A fitted model's guesses for possibly hypothetical materials (not first-principles results).

According to ML-HSE06, SrMn₂As₄O₁₄ in #2 has an optical permittivity ε_opt of 3.30.
At the ML-HSE06 level, PtMgCaO₄ in #74 shows an optical permittivity ε_opt of 4.02.